Approximate values from a learned model for materials that may not exist:

At the ML-HSE06 level, monoclinic AgAuSbSe₃ (space group #11) shows an estimated band gap of 0.00 eV.
According to ML-GW (G₀W₀@r2SCAN), monoclinic Tl₂AgVTe₄ (space group #5) has an estimated band gap of 1.02 eV.